About these data: all values are estimated by a machine-learned model of the named method and are neither calculated nor measured. Some random noise has been added.

Turning to interstitial Zr at an interface site in the ScSn2 (relaxed from COD 2003934)/Si(110) stack (remark: an idealized interface), the surrogate r2SCAN segregation energy (minimum dopant energy over interface sites minus its energy within the semiconductor) amounts to -1.8 eV.
For an interstitial Ag atom at the boundary between Si(001) and a film of TaSn2 (remark: an idealized interface), the best-site segregation energy (interface minus semiconductor interior) at the surrogate r2SCAN level of theory is about -2.4 eV.
The solute segregation energy (energy with the dopant at its preferred interface site less that with it in the semiconductor) for substitutional Se on the Ge site in the interfacial region of YSi/Ge(110) (remark: an idealized interface), according to surrogate r2SCAN, is -2.9 eV.
Estimated dopant segregation energy (best interface site relative to the semiconductor interior, negative if the interface is preferred) for the Al-on-Si substitution at an interface site in the Nb3Rh (relaxed from COD 1538197)/Si(001) stack (remark: an idealized interface) (surrogate r2SCAN): -1.4 eV.
Method: surrogate r2SCAN; property: segregation energy per dopant atom; structure: Be on SiGe(001) with Ga on a host lattice site at the interface (remark: an idealized interface); value: -0.37 eV.
Using surrogate r2SCAN, we find that the bulk-to-interface transfer energy (dopant energy at the best interface site minus that in the semiconductor) for the Cu interstitial at the interface of Tl (hcp) on Si(001) (remark: an idealized interface) is about -1.6 eV.
For In occupying one Ge site at the plane of contact between Os and Ge(001) (remark: an idealized interface), the interface segregation energy (referenced to the dopant inside the semiconductor, negative if the best interface site attracts it) at the surrogate r2SCAN level of theory is about -0.95 eV.
For a system consisting of one Ga atom in place of a host Si atom where Na meets SiGe(110) (remark: an idealized interface), the surrogate r2SCAN interface segregation energy is -0.53 eV.
The surrogate r2SCAN value of the best-site segregation energy (interface minus semiconductor interior) for one O atom in an interstitial position placed at the Ti3Pt5 (relaxed from COD 1522192)-on-Si(110) interface (remark: an idealized interface) is -0.2 eV.
The table lists the surrogate r2SCAN solute segregation energy (energy with the dopant at its preferred interface site less that with it in the semiconductor) for the Au_i defect at the interface of Ge(111) with an overlayer of TiGe2 (C54) (remark: an idealized interface) as about -1.59 eV.
The surrogate r2SCAN number for the bulk-to-interface transfer energy (dopant energy at the best interface site minus that in the semiconductor) of an extra Ti atom between lattice sites in the interfacial region of PtSi/Ge(111) (remark: an idealized interface) is about -2.2 eV.
For the Cl_i defect at the interface between WSi2 and SiGe(110) (remark: an idealized interface), the surrogate r2SCAN segregation energy is -2.4 eV.
